Predictions of a model fitted to DFT for materials that may not exist:

Within ML-r2SCAN+rVV10, MoTe₂ monolayer on a Ti₃C₂Cl₂ electrode is found to have a unrelaxed work of separation of 0.26 J/m². Within ML-r2SCAN+rVV10, monolayer WSe2 on Pt(100) is found to have a unrelaxed work of separation of 1.27 J/m². Within ML-r2SCAN+rVV10, monolayer HfSe2 on Ti3C2Cl2 is found to have a unrelaxed work of separation of 0.24 J/m². MoSe₂ monolayer on a Mo (100) electrode was studied in ML-r2SCAN+rVV10, where its unrelaxed work of separation equals 2.01 J/m². monolayer WSSe (S side down) on Y(0001) was studied in ML-r2SCAN+rVV10, where its unrelaxed work of separation equals 2.24 J/m². HfSe₂ monolayer on an Y (101̄0) electrode was studied in ML-r2SCAN+rVV10, where its unrelaxed work of separation equals 2.08 J/m². ZrSe₂ monolayer on a Td-WTe₂ electrode was studied in ML-r2SCAN+rVV10, where its unrelaxed work of separation equals 0.27 J/m². Within ML-r2SCAN+rVV10, α-In₂Se₃ monolayer (tetrahedral In down) on a Pd (110) electrode is found to have a unrelaxed work of separation of 1.66 J/m². Within ML-r2SCAN+rVV10, phosphorene monolayer on an In (101) electrode is found to have a unrelaxed work of separation of 0.51 J/m². TiS₃ monolayer on a Ru (101̄0) electrode was studied in ML-r2SCAN+rVV10, where its unrelaxed work of separation equals 4.37 J/m². Bi₂Se₃ monolayer on a WSi₂ (110) electrode was studied in ML-r2SCAN+rVV10, where its unrelaxed work of separation equals 1.46 J/m². Within ML-r2SCAN+rVV10, monolayer GaTe on AuAl2(111) is found to have a unrelaxed work of separation of 0.44 J/m². GaS monolayer on an Ir (100) electrode was studied in ML-r2SCAN+rVV10, where its unrelaxed work of separation equals 1.44 J/m². Within ML-r2SCAN+rVV10, monolayer PdSe2 on NiSi2(110) is found to have a unrelaxed work of separation of 1.46 J/m². monolayer MoSi2N4 on NiAl(110) was studied in ML-r2SCAN+rVV10, where its unrelaxed work of separation equals 0.33 J/m². Within ML-r2SCAN+rVV10, Bi₂Te₃ monolayer on a NbSe₂ electrode is found to have a unrelaxed work of separation of 0.28 J/m².